| Compound | Space group | Method | Hole density of states mass [m_e] |
|---|---|---|---|
| Sr₂ZnSb₂ | P3m1 | ML-r²SCAN | 0.6 |
| ZnPtP₂O₇ | Imma | ML-r²SCAN | 1.6 |
| C₁₂H₉Br₄NO₂ | P1̄ | ML-r2SCAN+rVV10 | 7 |
| KLi₄Hf₂Ag₃S₈ | C2/m | ML-r²SCAN | 1.2 |
| CuAsSe₄ | C2/c | ML-r2SCAN+rVV10 | 3.0 |
| Tl₂AsSbSe₄ | R3m | ML-r²SCAN | 0.9 |
| KUF6 | R-3 | ML-r2SCAN+rVV10 | 42 |
| NiSe2F12 | P-1 | ML-r2SCAN+U+rVV10 | 15 |